ML-r2SCAN+rVV10 gives K3La2Br9 (P-3m1) a predicted E_g of 4.14 eV.
ML-r2SCAN gives trigonal Ni2CrNb (P3m1) a predicted E_g of 0.00 eV.
ML-r2SCAN gives CrGa5Cu2 (I4/mmm) a predicted E_g of 0.00 eV.
ML-r2SCAN+rVV10 predicts that rhombohedral Pt5Mg5Sb (R3m) has a predicted E_g of 0.00 eV.